Surrogate-model predictions for real and hypothetical materials.

Calculations on amorphous silicon lanthanum scandium oxynitride (La/(Si+La+Sc) = 0.2, Sc/(Si+La+Sc) = 0.13, N/(N+O) = 0.22) with ML-HSE06 (remark: a learned potential made the glass) yield an estimated band gap Eg including band-tail states of 4.59 eV.